| Crystal | Space group | Theory | Predicted electronic band gap [eV] |
|---|---|---|---|
| Mo$_{7}$Al$_{5}$N$_{14}$ | C222$_{1}$, #20 | ML-r²SCAN | 0.00 |
| GaZn$_{2}$Ca$_{2}$ | Cmmm, #65 | ML-r²SCAN | 0.00 |
| Ta5Ru6Sn | P-3m1 | ML-r²SCAN | 0.00 |
| HfZn$_{4}$Cd$_{11}$Se$_{16}$ | I-42m, #121 | ML-r2SCAN+rVV10 | 0.00 |
| NiF$_{5}$ | C2/c, #15 | ML-r2SCAN+U+rVV10 | 0.78 |
| Sr2SiPo2S2 | P21/m | ML-r2SCAN+rVV10 | 0.94 |
| TiGa$_{2}$ZnO$_{6}$ | C2/m, #12 | ML-r2SCANh | 3.94 |
| NbSnSrNaO$_{6}$ | F-43m, #216 | ML-r2SCAN+rVV10 | 3.91 |